Estimates for ideal, clean interfaces

Calculations on FePt (101) on InSe (0001) [P-6m2] with surrogate r2SCAN+rVV10 (remark: this method failed a lab check: work of separation) yield a work of separation of 0.7 J/m².
Calculations on SnF4 (001) on CaZrO3 (010) with surrogate r2SCAN+rVV10 yield a work of separation of 0.8 J/m².
Calculations on Mo2GaC (10-12) on NbAu2 (10-10) with surrogate r2SCAN+rVV10 yield a work of separation of 4.4 J/m².
With surrogate r2SCAN+rVV10, we obtain for Pd2B (010) on SrS (100) (remark: this method failed a lab check: work of separation) a work of separation of 1.1 J/m².
Calculations on LuPd (111) on Li2S (110) with surrogate r2SCAN+rVV10 (remark: this method failed a lab check: work of separation) yield a work of separation of 1.2 J/m².
With surrogate r2SCAN+rVV10, we obtain for V6Si5 (010) on Hf2Te (100) a work of separation of 2.4 J/m².
With surrogate r2SCAN+rVV10, we obtain for Fe (110) on P (010) (remark: this method failed a lab check: work of separation) a work of separation of 3 J/m².
Calculations on P63/mmc La(0001) on Fm-3m PtIn2(110) with surrogate r2SCAN+rVV10 yield a work of separation of 2.5 J/m².
With surrogate r2SCAN+rVV10, we obtain for tetragonal MoO2 (001) on SrHg (100) a work of separation of 2 J/m².
Calculations on Pd7Se4 (010) on Cs2ZrCl6 (110) with surrogate r2SCAN+rVV10 (remark: this method failed a lab check: work of separation) yield a work of separation of 0.4 J/m².
Calculations on cubic PbTiO3 (100) on AlP (100) with surrogate r2SCAN+rVV10 yield a work of separation of 2 J/m².
Calculations on CoB (210) on NdPt2 (100) with surrogate r2SCAN+rVV10 yield a work of separation of 3.4 J/m².
With surrogate r2SCAN+rVV10, we obtain for AgScO2 (01-12) on FeSi (100) a work of separation of 1.9 J/m².
Calculations on Pnma ZrGe(001) on P-3m1 TiTe2(0001) with surrogate r2SCAN+rVV10 yield a work of separation of 0.8 J/m².
Calculations on NbIr (110) on Tl (10-10) with surrogate r2SCAN+rVV10 yield a work of separation of 2.3 J/m².
Calculations on PtSi (011) on NbRh3 (100) with surrogate r2SCAN+rVV10 yield a work of separation of 3.9 J/m².